{"formula": "monolayer BiOBr on graphite", "xc": "ML-r2SCAN+rVV10", "unrelaxed separation energy per unit area [J/m²]": 0.3}
{"formula": "Tl(0001)/single-layer ZrS2", "xc": "ML-r2SCAN+rVV10", "unrelaxed separation energy per unit area [J/m²]": 0.6}
{"formula": "TaN(100)/single-layer ZrSe2", "xc": "ML-r2SCAN+rVV10", "unrelaxed separation energy per unit area [J/m²]": 1.7}
{"formula": "Co(0001)/single-layer phosphorene", "xc": "ML-r2SCAN+rVV10", "unrelaxed separation energy per unit area [J/m²]": 3.3}
{"formula": "Pt(100)/single-layer PtTe2", "xc": "ML-r2SCAN+rVV10", "unrelaxed separation energy per unit area [J/m²]": 2.1}
{"formula": "VS2/single-layer GaSe", "xc": "ML-r2SCAN+rVV10", "unrelaxed separation energy per unit area [J/m²]": 0.3}
{"formula": "PtTe/single-layer WSi2N4", "xc": "ML-r2SCAN+rVV10", "unrelaxed separation energy per unit area [J/m²]": 0.3}
{"formula": "Ir(111)/single-layer TiS3", "xc": "ML-r2SCAN+rVV10", "unrelaxed separation energy per unit area [J/m²]": 2.1}
{"formula": "Ga(010)/single-layer SnS", "xc": "ML-r2SCAN+rVV10", "unrelaxed separation energy per unit area [J/m²]": 1.0}
{"formula": "TiN(100)/single-layer α-In2Se3 (octahedral In down)", "xc": "ML-r2SCAN+rVV10", "unrelaxed separation energy per unit area [J/m²]": 1.0}
{"formula": "Pd(100)/single-layer Sb2Te3", "xc": "ML-r2SCAN+rVV10", "unrelaxed separation energy per unit area [J/m²]": 2.4}
{"formula": "monolayer InSe on Ag(111)", "xc": "ML-r2SCAN+rVV10", "unrelaxed separation energy per unit area [J/m²]": 0.6}
{"formula": "Cu(100)/single-layer antimonene", "xc": "ML-r2SCAN+rVV10", "unrelaxed separation energy per unit area [J/m²]": 1.2}
{"formula": "Pd(111)/single-layer BiOBr", "xc": "ML-r2SCAN+rVV10", "unrelaxed separation energy per unit area [J/m²]": 0.6}
{"formula": "monolayer PbI2 on Sb(01-12)", "xc": "ML-r2SCAN+rVV10", "unrelaxed separation energy per unit area [J/m²]": 0.2}
{"formula": "VTe2/single-layer MoTe2", "xc": "ML-r2SCAN+rVV10", "unrelaxed separation energy per unit area [J/m²]": 0.3}